The numbers that follow are not calculations or measurements: all are machine-learned estimates of what the specified method would give. Some random noise has been added.

Next is the Te_Si substitutional defect at the buried interface of PdSn3 (relaxed from COD 1536193)-covered SiGe(001) (remark: an idealized interface), where ML-r2SCAN puts the best-site segregation energy (interface minus semiconductor interior) at -1.8 eV.
With exchange and correlation described by ML-HSE06, the binding energy (energy released when two neutral defects form a neutral pair) for SiGe, ordered as zinc blende (the real alloy is random) containing the Cu_Si substitutional defect and S on the Si sublattice as nearest neighbours is about 1.6 eV.
With exchange and correlation described by ML-HSE06, the neutral-pair binding energy (positive when the pair is more stable than its separate neutral parts) for the W interstitial in the first coordination shell of Be substituting for Ge in SiGe, ordered as zinc blende (the real alloy is random) is 1.4 eV.
The value we adopt for the ML-HSE06 neutral-pair binding energy (positive when the pair is more stable than its separate neutral parts) of one Ta atom in place of a host In atom with one N atom in an interstitial position as its nearest neighbour in bixbyite In2O3 is about 2.2 eV.
ML-r2SCAN+rVV10 predicts the relaxed work of separation (impurity left on the energetically preferred surface) for the interface between Nb(110) and rutile-type SnO2(100) containing N at a coverage of 0.58 ML (remark: this method failed a lab check: a work of adhesion's change between two substrates) to be 1.8 J/m².
Checked the ML-HSE06 neutral complex binding energy for As on the Ti sublattice with Mo substituting for Sr as its nearest neighbour in SrTiO3 (I4/mcm) and got 0.5 eV.
Entry for Sc on Ge(111) with an extra W atom between lattice sites at the interface (remark: an idealized interface): ML-r2SCAN solute segregation energy (energy with the dopant at its preferred interface site less that with it in the semiconductor) = -3.3 eV.
With exchange and correlation described by ML-HSE06, the total neutral-cluster binding energy for a dopant-vacancy complex of composition Zn3NV in germanium is about 4.5 eV.
